- Zr2Ti12Al9Ni3 (space group No. 166): ML-r²SCAN hydrostatic bulk modulus 127 GPa